Machine-learning estimates.

According to ML-r²SCAN, LaAgRhIr in F-43m has a L* (CIELAB colour) of 79.

According to ML-r²SCAN, In12Ga3SnRu12 in Cmmm has a L* (CIELAB colour) of 74.

At the ML-r²SCAN level, BaSm4Zn10Pd in P21/c shows a L* (CIELAB colour) of 80.

According to ML-r²SCAN, RhPt12Sn3 in P4/mmm has a L* (CIELAB colour) of 83.

According to ML-r²SCAN, hexagonal InGaY in P-6m2 has a L* (CIELAB colour) of 77.

At the ML-r²SCAN level, triclinic AlGaW in P1 shows a L* (CIELAB colour) of 76.

At the ML-r²SCAN level, orthorhombic Ta2InSiW2C2 in Pmmn shows a L* (CIELAB colour) of 76.

According to ML-r²SCAN, monoclinic Zn2GaLa2 in C2/m has a L* (CIELAB colour) of 81.

At the ML-r²SCAN level, orthorhombic MgPd2Zr in Pmmn shows a L* (CIELAB colour) of 75.

According to ML-r²SCAN, tetragonal Au3PdY2Si4 in P-4m2 has a L* (CIELAB colour) of 77.

According to ML-r²SCAN, orthorhombic Ga2PdZr in Cmcm has a L* (CIELAB colour) of 77.

According to ML-r²SCAN, orthorhombic Pd4TaMg3 in Pmmm has a L* (CIELAB colour) of 81.

According to ML-r²SCAN, Nb2PS in P-6m2 has a L* (CIELAB colour) of 74.

According to ML-r²SCAN, trigonal Al4PdNiSr2 in P3m1 has a L* (CIELAB colour) of 73.

At the ML-r²SCAN level, orthorhombic BLaSi in Cmcm shows a L* (CIELAB colour) of 72.

According to ML-r²SCAN, orthorhombic ZnCuHf in Immm has a L* (CIELAB colour) of 82.

According to ML-r²SCAN, tetragonal Ru2Pd3Sc4Np6La2 in P4mm has a L* (CIELAB colour) of 79.

According to ML-r²SCAN, orthorhombic Pt3Rh2Ni3 in Immm has a L* (CIELAB colour) of 88.

According to ML-r²SCAN, tetragonal CuPt3Y in P4mm has a L* (CIELAB colour) of 81.

At the ML-r²SCAN level, tetragonal Zn2Pd2Ca in I4/mmm shows a L* (CIELAB colour) of 86.

According to ML-r²SCAN, monoclinic Pt6Mg5Sc in P2/m has a L* (CIELAB colour) of 83.

According to ML-r²SCAN, orthorhombic Sc4CS2 in Cmmm has a L* (CIELAB colour) of 62.

At the ML-r²SCAN level, tetragonal AlAu4Mg3Y2 in P-4m2 shows a L* (CIELAB colour) of 83.

According to ML-r²SCAN, hexagonal InAuY in P-62m has a L* (CIELAB colour) of 78.